| formula | symmetry | case | functional | remark | result |
|---|---|---|---|---|---|
| cubic Au$_3$Mn$_2$Ni$_2$Ti$_2$ | Pm$\bar{3}$m | - | ML-r²SCAN | - | interband part of Im ε(ω) at a photon energy of 5 eV 6.76 |
| C16H14GaN4O2Se2 | P-1 | - | ML-r2SCAN+rVV10 | - | incompressibility K 10 GPa |
| trigonal Al$_2$Ni$_6$O$_9$ | P$\bar{3}$1m | - | ML-HSE | - | energetic preference for ferromagnetism over the lowest-lying alternative ordering -73 meV per magnetic atom |
| monoclinic BaGaSn$_3$ | C2/m | - | ML-r²SCAN | - | lowest of the three principal unscreened plasma energies 2.15 eV |
| K3BSe3 | P21/m | interstitial Se, in the growth that favours it most | ML-r2SCAN+rVV10 with HSE06 band edges | further charges may be stable | energy of formation for net charge +2 with the electron chemical potential at the VBM 0.64 eV |
| monoclinic O$_6$SiW$_2$ | Pm | - | ML-r²SCAN | - | magnetic moment 0.000 μB per atom |
| orthorhombic Cl$_8$Cu$_3$Sn | C222 | - | ML-r2SCAN+rVV10 | - | charge-current spin polarization P$_j$ -86 % |
| FeMn7V8O28 | P1 | - | ML-r2SCAN+U | - | magnetic moment 0.467 μB per atom |
| Ge$_{0.96875}$Si$_{0.03125}$/In$_{0.375}$Al$_{0.5625}$Ga$_{0.0625}$As heterojunction on a (001) In$_{0.9125}$Al$_{0.0875}$As substrate | - | - | ML-HSE06 + spin-orbit coupling | - | predicted bandgap of In$_{0.375}$Al$_{0.5625}$Ga$_{0.0625}$As 1.15 eV |
| ThMg6Zr3Cd2Ru9 | P-3m1 | - | ML-r²SCAN | - | Young's modulus 145 GPa |
| triclinic Ag$_7$As$_8$In$_{16}$NaSe$_2$Te$_{14}$ | P$\bar{1}$ | - | ML-r²SCAN | - | polaron binding energy E$_p$ (holes) 10.8 meV |
| monoclinic Al$_2$Ge$_4$Sr$_3$ | C2/m | - | ML-r²SCAN | - | incompressibility K 49 GPa |